Ba2Ag3In [Cm, No. 8] by ML-r2SCAN => daylight transmittance of a 10 nm film 35.1 %
CsKBa4La2F16 [P-1, No. 2] by ML-r2SCAN => predicted band gap with SOC 7.23 eV
KMg(SO4)F [C2/c] by ML-r2SCAN => highest long-wavelength LO phonon frequency ωLO 1227 cm-1
MoRh2B4 [Immm, No. 71] by ML-r2SCAN => reflectance (λ = 450 nm) 51.1 %
Zr3Cu2AlN [Fd-3m, No. 227] by ML-r2SCAN => imaginary part of the interband dielectric function at 1.5 eV 27.1
Co4Si3 [R-3, No. 148] by ML-r2SCAN => average phonon frequency 271 cm-1
Ba2PtCu [P-62m, No. 189] by ML-r2SCAN => width of the hyperbolic region 0.000 eV
TiPt2Au [I4/mmm] by ML-r2SCAN => αs (opaque sample) 42.3 %
Ge3Zn [P-4m2, No. 115] by ML-r2SCAN shifted to the HSE06 gap => long-wavelength refractive index 4.21
Y2SiSnGe2Ru4 [Pm, No. 6] by ML-r2SCAN => calculated density 8.17 g/cc
TiPt2AlSi [P4/nmm, No. 129] by ML-r2SCAN => 12 component of the elastic stiffness tensor in Voigt notation 154 GPa
Si8H12IO3 [P-1, No. 2], neutral missing silicon atom (v_{Si}), Si-rich conditions by ML-r2SCAN+rVV10 => unrelaxed E_form 5.2 eV